Surrogate-model predictions for possibly hypothetical materials (not first-principles results):

an ML model of a dielectric-dependent hybrid with spin–orbit coupling run on interface of PbSnO3 with SrZrO3 on a (001) SrZrO3 substrate (remark: this method failed a lab check) finished: conduction band lineup (SrZrO3 measured from PbSnO3) = 1.96 eV
ML-r²SCAN run on amorphous Si70Al23Ta7 oxide (remark: a learned potential made the glass) finished: formation energy per atom (ΔE_f) = -2.94 eV/atom
an ML model of the bands' velocities (r2SCAN, with PBEsol's spin-orbit correction) run on Hf2InAs in Cmmm, #65 finished: r2SCAN plasma frequency = 3.48 eV
ML-r2SCAN+rVV10 with HSE06 band edges run on monolayer Sb2Te3 on Sb(01-12) (remark: this method failed a lab check) finished: barrier height Φ_Bn = -0.15 eV